Estimates only: a machine-learned model predicted what each named method would give, and no value below is a calculation or measurement. Some random noise has been added.

For the complex binding energy for neutral pair from neutral constituents (energy released on pairing) of the Cd-P pair (Cd_Ge–P_Ge) in α-germanium, estimated DFT-HSE06 yields 1.67 eV.
The table lists the estimated DFT-HSE06 binding energy (positive if they attract) (between neutral defects) for the N_i-Co_Ge associate in diamond-cubic germanium (Fd-3m, #227) as 1.59 eV.
Note that the estimated DFT-HSE06 binding energy (positive if they attract) (between neutral defects) for a Se–Ni defect pair (Se_C–Ni_C) in cubic diamond (C) is about 4.3 eV.
The binding energy E_b (positive means attraction) for neutral defects obtained with estimated DFT-HSE06 for a pair made of a lithium interstitial defect and a ruthenium interstitial defect in diamond cubic silicon (Fd3̄m, No. 227) is 0.6 eV.
What does estimated DFT-r2SCAN give for the dopant segregation energy (positive if the dopant prefers the semiconductor interior to every interface site) of a substitutional Sn atom at the junction of NiAs2 and Si(001) (remark: an idealized interface)? -0.24 eV.
The estimated DFT-r2SCAN result for the solute segregation energy (energy with the dopant at its preferred interface site less that with it in the semiconductor) of one As atom in place of a host Si atom at the buried interface of Pt2Ge (Fe2P type)-covered Si(001) (remark: an idealized interface) is -1.0 eV.
Checked the estimated DFT-r2SCAN dopant segregation energy (positive if the dopant prefers the semiconductor interior to every interface site) for an interface between Lu and SiGe(110) containing an interstitial C atom (remark: an idealized interface) and got about -2.8 eV.
For a P substitutional on O complexed with a Cr substitutional on Zr (PO–CrZr) in monoclinic zirconium(IV) oxide, the Eb for neutral defects (positive if bound) expected from estimated DFT-HSE06 is 2.4 eV.
